A fitted model's guesses for known or invented materials:

- single-layer ZrSe3 contacted by PtTe2: ML-r2SCAN+rVV10 unrelaxed work of separation 0.40 J/m²
- C10H20O6 (space group P21), (10-1) surface, from the bulk band edges: ML-r2SCAN+rVV10 ionization potential 6.23 eV
- Zn8Ta7O28P (space group Pm, no. 6), Cl_O defect: ML-DD-RSH-CAM (remark: further charges may be stable) transition level above valence band (+1/0) 5.60 eV
- Ir2In2Ba2Cs9O3 (space group Pmn2_1, no. 31): ML-DFT-HSE06 predicted band gap 0.00 eV
- HfS3 (hafnium sulfide) (space group Cmcm, no. 63), P_S defect: ML-r2SCAN+rVV10 with HSE06 band edges (remark: further charges may be stable) transition level above valence band (0/-1) 1.13 eV
- LaMg3P3 (lanthanum magnesium phosphide) (space group R-3, no. 148): ML-DFT-r2SCAN hole mass 0.74 m_e
- K2Fe3AgSnGe2O12 (space group P-1): ML-DFT-r2SCAN electronic permittivity by r2SCAN 3.64
- Ta4Ti3AlF28 (tantalum titanium aluminum fluoride) (space group P-1, no. 2): ML-r2SCAN+U bulk modulus 24.6 GPa
- AlGa2PdRh3Ge2 (space group Amm2, no. 38): ML-DFT-r2SCAN plasma frequency 4.11 eV
- ordered Mg0.25Cd0.75S (space group P-43m, no. 215), Cd_Mg + Mg_Cd antisite pair, charge: 0: ML-r2SCAN+rVV10 energy to exchange two nearby atoms -0.04 eV
- melt-quenched amorphous As6Se49S45: ML-r2SCAN+rVV10 (remark: a learned potential made the glass) Young's modulus 10.7 GPa
- K2LiInAs2 (potassium lithium indium arsenide) (space group Cmce, no. 64), Ba_K defect: ML-r2SCAN+rVV10 with HSE06 band edges (remark: further charges may be stable) transition level above valence band (+1/0) 1.37 eV